Machine-learning estimates, not calculations

We ran ML-HSE06 on the Be-F pair (Be_Si–Fᵢ) in alpha-quartz O₂Si (P3₂21) and found that its binding energy (> 0 is attractive) for Fermi level in the middle of the gap is -0.34 eV.

When the B-Zr pair (BIn–ZrIn) in bixbyite In₂O₃ is calculated with ML-estimated HSE06, the binding energy (> 0 is attractive) for neutral defects is 0.19 eV.

When Ca on Zn's site next to interstitial Cu in zinc-blende ZnS (F-43m) is calculated with surrogate HSE06, the binding energy (> 0 is attractive) for Ca_Zn⁰ + Cuᵢ⁺² ⇌ (Ca_Zn–Cuᵢ)⁺² is 0.2 eV.

When the Lu-Mg pair (LuC–MgC) in cubic diamond (C) is calculated with ML-HSE06, the binding energy (> 0 is attractive) for Lu_C⁺¹ + Mg_C⁺¹ ⇌ (Lu_C–Mg_C)⁺² is 6.36 eV.

When B on Al's site next to interstitial C in wurtzite AlN (P63mc) is calculated with estimated HSE06, the binding energy (> 0 is attractive) for B_Al⁰ + Cᵢ⁻² ⇌ (B_Al–Cᵢ)⁻² is 1.47 eV.

When the F-K pair (F_As–Kᵢ) in AsGa is calculated with ML-predicted HSE06, the binding energy (> 0 is attractive) for F_As⁺² + Kᵢ⁺¹ ⇌ (F_As–Kᵢ)⁺³ is -0.25 eV.

We ran ML-HSE06 on the Cd-Si pair (CdSn–SiSn) in tetragonal rutile O₂Sn and found that its binding energy (> 0 is attractive) for Fermi level at the valence band maximum is 0.52 eV.

We ran ML-HSE06 on O on Zr's site next to Y on Zr's site in monoclinic ZrO2 (P21/c) and found that its binding energy (> 0 is attractive) for O_Zr⁻³ + Y_Zr⁻¹ ⇌ (O_Zr–Y_Zr)⁻⁴ is 0.01 eV.

When the Ca-Hf pair (CaGa–HfGa) in GaP is calculated with estimated HSE06, the binding energy (> 0 is attractive) for neutral defects is 2.61 eV.

When B on Ga's site next to interstitial Na in wurtzite GaN (P63mc) is calculated with ML-predicted HSE06, the binding energy (> 0 is attractive) for B_Ga⁰ + Naᵢ⁺¹ ⇌ (B_Ga–Naᵢ)⁺¹ is 0.26 eV.

We ran surrogate HSE06 on La on Zr's site next to interstitial K in HfZrO4 (Pc) (an ordered alloy) and found that its binding energy (> 0 is attractive) for neutral defects is 4.95 eV.

When Se on N's site next to interstitial H in beta-Si3N4 (P63/m) is calculated with ML-predicted HSE06, the binding energy (> 0 is attractive) for Se_N⁺¹ + Hᵢ⁻¹ ⇌ (Se_N–Hᵢ)⁰ is 1.31 eV.

We ran ML-HSE06 on the Al-Re pair (AlTi–ReTi) in tetragonal O₃SrTi and found that its binding energy (> 0 is attractive) for Al_Ti⁻¹ + Re_Ti⁺³ ⇌ (Al_Ti–Re_Ti)⁺² is 0.17 eV.

We ran estimated HSE06 on the Li-Sc pair (LiZn–ScZn) in OZn and found that its binding energy (> 0 is attractive) for neutral defects is 2.99 eV.

We ran surrogate HSE06 on the As-Fe pair (AsIn–FeIn) in InP and found that its binding energy (> 0 is attractive) for As_In⁰ + Fe_In⁻¹ ⇌ (As_In–Fe_In)⁻¹ is 0.07 eV.

When the La-Sc pair (LaGa–ScZn) in monoclinic GaInO₄Zn (P2/m) (ordered mixed crystal) is calculated with ML-predicted HSE06, the binding energy (> 0 is attractive) for La_Ga⁰ + Sc_Zn⁺¹ ⇌ (La_Ga–Sc_Zn)⁺¹ is 0.14 eV.